Q: What does ML-HSE06 + spin-orbit coupling give for In0.125Al0.3125Ga0.5625N/Al0.25Ga0.75N on GaN(0001) (remark: this method failed a lab check)?
A: The conduction band discontinuity ΔE$_{c}$ (positive if higher in Al$_{0.25}$Ga$_{0.75}$N) is 0.30 eV.